ML estimates for known or invented materials (not calculations):

ML-r2SCAN+rVV10 predicts that boron-carbon glass (55 at.% B and 45 at.% C, 2.618 g/cc) (remark: a learned potential made the glass) has an elastic modulus of 397 GPa.
ML-r2SCAN+rVV10 gives B23.7Ba10.6Si6.5O59.2 glass (remark: a learned potential made the glass) an elastic modulus of 43.2 GPa.
ML-r2SCAN+rVV10 gives Bi22.6Zn21.7O55.7 glass (remark: a learned potential made the glass) an elastic modulus of 52.5 GPa.
ML-r2SCAN+rVV10 predicts that Zn24.2In11.2Al9.4O55.2 glass (remark: a learned potential made the glass) has an elastic modulus of 102 GPa.
ML-r²SCAN gives amorphous Co42Fe35P23 (remark: a learned potential made the glass; the modulus is about 15% above a fully relaxed glass's) an elastic modulus of 161 GPa.
ML-r2SCAN+rVV10 predicts that Te24.3Nb4.7Bi4.3O66.7 glass (remark: a learned potential made the glass) has an elastic modulus of 48.0 GPa.
ML-r2SCAN+rVV10 predicts that amorphous Cu86Ti14 oxide (remark: a learned potential made the glass) has an elastic modulus of 80 GPa.
ML-r2SCAN+rVV10 gives Hf27.7Al11.3O38.4N22.6 glass (remark: a learned potential made the glass) an elastic modulus of 166 GPa.
ML-r2SCAN+rVV10 predicts that Si14.5Al14.1B8.5O62.9 glass (remark: a learned potential made the glass) has an elastic modulus of 71 GPa.
ML-r2SCAN+rVV10 gives amorphous Ti76Ir24 oxide (remark: a learned potential made the glass) an elastic modulus of 113 GPa.
ML-r2SCAN+rVV10 predicts that Zr19.3Hf10.3Ge3.7O66.7 glass (remark: a learned potential made the glass) has an elastic modulus of 135 GPa.
ML-r2SCAN+rVV10 predicts that germanium-tellurium-selenium glass (11 at.% Ge, 48 at.% Te and 41 at.% Se) (remark: a learned potential made the glass) has an elastic modulus of 16.7 GPa.
ML-r2SCAN+rVV10 gives Hf28.5Sc3.4La2.4O65.7 glass (remark: a learned potential made the glass) an elastic modulus of 142 GPa.
ML-r2SCAN+rVV10 gives Si12.7Y12.7B12O62.5 glass (remark: a learned potential made the glass) an elastic modulus of 78 GPa.
ML-r²SCAN gives tungsten-boron-phosphorus glass (22 at.% W, 25 at.% B and 53 at.% P) (remark: a learned potential made the glass; the modulus is about 15% above a fully relaxed glass's) an elastic modulus of 139 GPa.
ML-r2SCAN+rVV10 predicts that amorphous Hf62Si21Sr17 oxide (remark: a learned potential made the glass) has an elastic modulus of 105 GPa.
ML-r2SCAN+rVV10 gives Ti18.6Y14.7Si2.5O64.2 glass (remark: a learned potential made the glass) an elastic modulus of 117 GPa.
ML-r2SCAN+rVV10 gives Zn20.6In9.5Al7.3Sn5.6O57 glass (remark: a learned potential made the glass) an elastic modulus of 109 GPa.
ML-r2SCAN+rVV10 gives Hf19.6B14.1Si3.3O54.8N8.2 glass (remark: a learned potential made the glass) an elastic modulus of 113 GPa.
ML-r2SCAN+rVV10 gives Si22.5B9.5Ba4.4O63.6 glass (remark: a learned potential made the glass) an elastic modulus of 47.5 GPa.
ML-r2SCAN+rVV10 predicts that amorphous Ti69Zr31 oxide (remark: a learned potential made the glass) has an elastic modulus of 130 GPa.
ML-r2SCAN+rVV10 predicts that amorphous Al88Cu12 oxide (remark: a learned potential made the glass) has an elastic modulus of 155 GPa.
ML-r2SCAN+rVV10 gives tin-germanium-tellurium glass (24 at.% Sn, 23 at.% Ge and 53 at.% Te) (remark: a learned potential made the glass) an elastic modulus of 26.5 GPa.
ML-r2SCAN+rVV10 predicts that amorphous Zr57Sc32Nb11 oxide (remark: a learned potential made the glass) has an elastic modulus of 134 GPa.